Values estimated by a neural network:

cubic SrBe2Bi (space group Fm-3m) by ML-r2SCAN+rVV10 => heat of formation -0.02 eV atom⁻¹
glassy Ti–Zr–O (27.3 at.% Ti, 6 at.% Zr and 66.7 at.% O) by ML-r2SCAN with HSE06's shift (remark: a learned potential made the glass; this method failed a lab check) => estimated Tauc gap 4.05 eV